Approximate values from a learned model for known or invented materials

ML-r²SCAN+rVV10 run on double-layer AuBr (remark: this method failed a lab check) finished: work of separation = 0.255 J/m²